Estimates from a network trained on simulations (not simulated directly)

[ML-r2SCAN] Ba3Lu2Ga3 in Pca2_1, orthorhombic, pair of Ga_Lu and Lu_Ga antisite defects, charge: 0: site-exchange energy for two neighboring atoms = 1.5 eV
[ML-HSE06 + SOC] In0.6875Al0.125Ga0.1875As0.5Sb0.5/InxAl1−xSb (x = 0.0625) heterojunction, (001) orientation, at the in-plane lattice constant of In0.5625Ga0.4375As (remark: this method failed a lab check): VBO (In0.6875Al0.125Ga0.1875As0.5Sb0.5 relative to In0.0625Al0.9375Sb) = 0.1 eV
[ML-RPBE] LaAuPt2 (112) surface in Cmcm, orthorhombic: DFT (RPBE) adsorption energy for N* = 0.9 eV
[an ML model of a learned potential] amorphous Ge28Si24S48: density = 2.5 g cm⁻³
[ML-r2SCAN] Dy2HgO4 in Cmc2_1, orthorhombic: formation energy per atom = -2.9 eV per atom
[ML-r2SCAN+rVV10] a-Si6Sb10Se84 (remark: a learned potential made the glass): density = 4.3 g cm⁻³
[ML-r2SCAN+rVV10 with HSE06 band edges] Pt(001) in contact with LaAlO3(10−10) (rhombohedral perovskite type): barrier height ΦBn = 2.8 eV
[ML-r2SCAN] SrIr2Ge2 in I4/mmm, tetragonal: electron-phonon resistivity at 300 K = 17 μΩ-cm
[ML-r2SCAN+rVV10 with HSE06 band edges] Sc(0001) in contact with TiO2(100) (rutile structure): barrier height ΦBn = 0.3 eV
[ML-r2SCAN+rVV10 with HSE06 band edges] Pm-3m VRh3(100)/F-43m AlAs(110) interface, fit 2 (remark: this method failed a lab check): barrier height ΦBn = 0.8 eV
[ML-r2SCAN] Mg2AlB6 in Pbam, orthorhombic: K0 = 165 GPa
[ML-r2SCAN] CeCoB4 in Cmmm, orthorhombic: formation energy per atom = -0.5 eV per atom